Crystal & Method & Remark & Predicted Tauc bandgap E_g [eV] \\
\hline
Zr0.42La0.22Ti0.18Nb0.18O1.98 glass & ML-r2SCAN with HSE06's shift & a learned potential made the glass; this method failed a lab check & 4.45 \\